Task: estimate the ML-r²SCAN+rVV10 result for amorphous Na$_{0.54}$B$_{0.19}$Si$_{0.14}$Mg$_{0.13}$O$_{x}$ (remark: a learned potential made the glass).
Answer: formation energy -2.49 eV/atom

Task: estimate the ML-HSE06+SOC result for the GaSb$_{0.5625}$As$_{0.4375}$/In$_{0.5}$Al$_{0.25}$Ga$_{0.25}$As interface on a (001) AlP$_{0.625}$Sb$_{0.375}$ substrate (remark: this method failed a lab check).
Answer: valence-band edge of GaAs$_{0.4375}$Sb$_{0.5625}$ above that of In$_{0.5}$Al$_{0.25}$Ga$_{0.25}$As 0.66 eV

Q: What does ML-r²SCAN+rVV10 give for Nb$_{3}$Pt(100) grown on ZnTe(100) (remark: this method failed a lab check)?
A: The work of separation is 2.26 J/m².

Task: estimate the ML model of a learned potential result for amorphous Ge–Si–Te–S (16 at.% Ge, 27 at.% Si, 20 at.% Te and 37 at.% S).
Answer: mass density (ρ) 2.90 g/cc

Task: estimate the ML-DFT (r2SCAN) result for amorphous Al–Ga–Ni–B (45 at.% Al, 13 at.% Ga, 12 at.% Ni and 30 at.% B) (remark: a learned potential made the glass).
Answer: mass density (ρ) 4.32 g/cc

Q: What does ML-r²SCAN+U give for CoIrF6 (P21)?
A: The ΔH$_{f}$ is -1.94 eV/atom.

Q: What does ML-r²SCAN+rVV10 with HSE06 band edges give for a SiB$_{3}$(100)/BeO(10$\bar{1}$0) stack, coincidence cell 2?
A: The valence-band edge of SiB$_{3}$ above that of BeO is 3.71 eV.

Q: What does ML-DFT (r2SCAN) give for orthorhombic BaLuHO$_{2}$ (Imma)?
A: The ΔH$_{f}$ is -2.67 eV/atom.

Task: estimate the ML-r²SCAN+rVV10 result for monoclinic Sn$_{11}$H$_{11}$ClO$_{2}$ (P2$_{1}$).
Answer: m$_{e}$* 0.65 m0

Q: What does ML-r²SCAN+rVV10 give for orthorhombic TlPbO$_{2}$ (Pmmn)?
A: The shear modulus is 14.9 GPa.

Q: What does ML-DFT (r2SCAN) give for cubic Ti$_{9}$Pt$_{7}$N$_{2}$ (Pm$\bar{3}$m)?
A: The shear modulus is 88 GPa.

Task: estimate the ML-r²SCAN+rVV10 with HSE06 band edges result for a Sb$_{2}$Te$_{3}$(0001)/SrAl$_{4}$O$_{7}$(110) stack.
Answer: valence-band edge of Sb$_{2}$Te$_{3}$ above that of SrAl$_{4}$O$_{7}$ 2.15 eV

Q: What does ML-DFT (r2SCAN) give for a (10$\bar{1}$3) slab of hexagonal Li$_{3}$LaAs$_{2}$ (P6$_{3}$mc)?
A: The E$_{surf}$ is 0.74 J/m².

Q: What does ML-DFT (r2SCAN) give for orthorhombic Y$_{2}$Ru$_{2}$Ir$_{3}$Te$_{4}$ (Fmmm)?
A: The shear modulus is 40.2 GPa.

Task: estimate the ML-r²SCAN+U+rVV10 and HSE06 result for monoclinic MnGa$_{2}$Cl$_{8}$ (Pc).
Answer: static dielectric constant ε$_{0}$ 5.14

Q: What does ML-DFT (r2SCAN) give for tetragonal YNi$_{4}$In$_{6}$ (I$\bar{4}$2m)?
A: The estimated electronic band gap is 0.00 eV.

Q: What does an ML model of the study of a defect (r²SCAN, against HSE06's band edges, with one trapped carrier's self-interaction removed) give for the point defect $\mathrm{Ga_{Si}}$ in tetragonal MgBeSi$_{2}$P$_{4}$ (I$\bar{4}$) (remark: further charges may be stable)?
A: The defect formation energy (DFE) with E$_{F}$ at the center of the band gap, under defect-favoring growth conditions is 0.54 eV.

Task: estimate the ML-DFT (r2SCAN) result for MgMnZnAs2 (I222).
Answer: estimated electronic band gap 0.93 eV

Task: estimate the ML-DFT (r2SCAN) result for Ca2HfPt3Al4 (P-4m2).
Answer: plasma energy 3.87 eV

Task: estimate the ML-r²SCAN+rVV10 result for Ni(001) on Hf-ended HfB2(0001) (aluminium diboride structure) (remark: this method failed a lab check).
Answer: work of separation 5.51 J/m²

Task: estimate the ML-r²SCAN+rVV10 result for Bi(0001) grown on HfS$_{2}$(0001) (remark: this method failed a lab check).
Answer: work of separation 0.32 J/m²

Task: estimate the ML-r²SCAN with hybrid band edges result for 4H-SiC with an amorphous Sr$_{0.5}$Nb$_{0.5}$O$_{1.5}$N$_{0.17}$ overlayer (remark: a learned potential made the glass; this method failed a lab check).
Answer: conduction band offset (CBO, Sr$_{0.5}$Nb$_{0.5}$O$_{1.5}$N$_{0.17}$ relative to 4H-SiC) -0.27 eV

Task: estimate the ML-DFT (PBEsol) result for cubic Nb$_{3}$Ni$_{2}$As (Fd$\bar{3}$m).
Answer: B$_{0}$ 207 GPa

Task: estimate the ML-DFT (r2SCAN) result for amorphous Si-Mg-Ti-O-N (cation ratio Si:Mg:Ti = 62:33:5, N/(N+O) = 0.25) (remark: a learned potential made the glass).
Answer: formation energy -2.42 eV/atom